Properties predicted by machine learning for possibly hypothetical materials (not first-principles results):

SrGe₇P₁₂ in No. 148 was studied in ML-DFT-r2SCAN, where its electron band mass equals 0.8 m_0. Within ML-r2SCAN+rVV10, Tl₂CdBr₂F₂ in No. 139 is found to have an electron band mass of 0.4 m_0. Sr2AlHO3 in I4mm was studied in ML-DFT-r2SCAN, where its electron band mass equals 0.9 m_0. Within ML-r2SCAN+rVV10, In4SnS7 in Pmn21 is found to have an electron band mass of 0.5 m_0. Within ML-r2SCAN+rVV10, Sr₃Zn₃Te₂O₁₂ in No. 230 is found to have an electron band mass of 0.4 m_0. Y₂CuHgSe₂SBr₃ in No. 14 was studied in ML-r2SCAN+rVV10, where its electron band mass equals 0.6 m_0. Within ML-DFT-r2SCAN, Ba₅LaRh₂O₁₁ in No. 62 is found to have an electron band mass of 11 m_0. Ra₂LaTaO₆ in No. 25 was studied in ML-DFT-r2SCAN, where its electron band mass equals 0.8 m_0.